Machine-learning estimates, not calculations

compound, method, remark, W_sep [J/m2]
Cmcm ZrTe5(010) on top of P6_3/mmc PtSb(10-11), ML-r²SCAN+rVV10, -, 0.8
Rh(001) on LaAlO3(11−20), ML-r²SCAN+rVV10, this method failed a lab check: a work of adhesion's change between two substrates, 1.7
P63/mmc Mg(0001) on F-43m GaN(110), ML-r²SCAN+rVV10, this method failed a lab check: work of separation, 1.6
Pm-3m LaCd(100) on top of I-42d MgGeP2(100), ML-r²SCAN+rVV10, this method failed a lab check: work of separation, 3.3
R-3 Ba2BiSbO6(01-12) on top of R-3m RbSmO2(0001), ML-r²SCAN+rVV10, -, 0.8
Pt3Sn(111) on Si-terminated W5Si3(110), ML-r²SCAN+rVV10, "this method has passed no lab check, and failed one on pairs that react", 2.9
Fddd RuGa2(001) on top of Pnma SrCaGe(001), ML-r²SCAN+rVV10, -, 1.8
R-3 Pd20Te7(11-20) on top of P6_3/mmc TlInS2(0001), ML-r²SCAN+rVV10, this method failed a lab check: work of separation, 0.9
AgMg(110) on RuO2(101) (rutile structure), ML-r²SCAN+rVV10, "this method has passed no lab check, and failed one on pairs that react", 2.5
Fd-3m ZrW2(110) on top of P6_3/mmc Pt2B(0001), ML-r²SCAN+rVV10, -, 5.1
K(110) on LaPO4(001), ML-r²SCAN+rVV10, this method failed a lab check: a work of adhesion's change between two substrates, 0.6
P4/nmm PrOCl(001) on F-43m ZnS(110), ML-r²SCAN+rVV10, -, 0.2
Fm-3m Ir2P(100) on top of C2/c Cu6Sn5(001), ML-r²SCAN+rVV10, -, 3.2
Pmn2_1 WTe2(001) on top of C2 Ni5Ge3(100), ML-r²SCAN+rVV10, -, 1.2
Fe(110) on MgF2(101), ML-r²SCAN+rVV10, this method failed a lab check: a work of adhesion's change between two substrates, 1
Cmcm CaTi2O4(021) on top of Cmcm CaAg(001), ML-r²SCAN+rVV10, -, 2.1
Li(110) on VSi2(0001) (C40 structure), ML-r²SCAN+rVV10, "this method has passed no lab check, and failed one on pairs that react", 1.8
P4_2/mnm RuO2(101) on top of P6_3/mmc Be(10-10), ML-r²SCAN+rVV10, -, 3.9
Fm-3m HfB12(100) on top of R-3m Sb(0001), ML-r²SCAN+rVV10, -, 0.9
P-6m2 WC(11-20) on top of I4/mcm Ta2Si(112), ML-r²SCAN+rVV10, -, 5.5
Pm-3m ZrRu(111) on top of P6_3/mmc SrIn2P2(0001), ML-r²SCAN+rVV10, this method failed a lab check: work of separation, 3.3
Pm-3m CsPbBr3(100) on top of P-4m2 AlInAs2(001) [zincblende (100)], ML-r²SCAN+rVV10, -, 0.7
Pm-3m Cu3Au(100) on top of P6_3/mmc Re(0001), ML-r²SCAN+rVV10, -, 4.1
P-6m2 TaN(10-10) on P63/mmc Cd(10-11), ML-r²SCAN+rVV10, -, 1